Approximate values from a learned model for known or invented materials.

Calculations on the trigonal Ti2O(0001)/cubic SrTiO3(110) interface with ML-r2SCAN+rVV10 (remark: this method failed a lab check) yield a separation work of 2.84 J m-2. Calculations on a neutral titanium vacancy defect (Vac_{Ti}) in orthorhombic Fe2Ti (Cmmm) (Ti-rich limit) with ML-r2SCAN yield a formation energy of 3.13 eV. Calculations on hexagonal FeAs (P-6m2) with ML-PBEsol yield an electrical resistivity at 300 K of 45.7 micro-ohm cm. Calculations on monoclinic Li4SeO5 (C2/c) (absolute temperature 300 K) with ML-r2SCAN yield a phonon thermal conductivity of the isotopically pure crystal of 8.5 W/m·K.